The numbers that follow are not calculations or measurements: all are machine-learned estimates of what the specified method would give. Some random noise has been added.

We consider one Sb atom in place of a host Ge atom at the Ge(001) face beneath a layer of Au (fcc) (remark: an idealized interface), for which the estimated r2SCAN minimum segregation energy (interface minus semiconductor interior, at the most favourable site) is -0.80 eV.
Q: What is the estimated HSE06 pair binding energy for neutral pair from neutral constituents (isolated defects minus complex) for a Cr(Si)-N(i) pair in zinc-blende Si0.5Ge0.5 (ordered alloy phase)? A: about 2.1 eV.
Modelling the (Ta_{i} + Sn_{Hf}) complex in HfSiO4 (I41/amd) with estimated HSE06, one finds that the E_bind (neutral pair from neutral constituents, energy cost of separating the pair) is about 2.2 eV.
Modelling Sc at an interstitial site located at the Si(001)/Lu5Si3 boundary (remark: an idealized interface) with estimated r2SCAN, one finds that the segregation energy (best interface site versus semiconductor bulk, negative values favour pile-up) is about -2.6 eV.
Here the interfacial work of separation for the TiN(001)/V2C(110) stack with 5.5 atoms/nm² of Cl between the layers (remark: this method has passed no lab check, and failed one on pairs that react) is given by estimated r2SCAN+rVV10 as 0.6 J/m2.
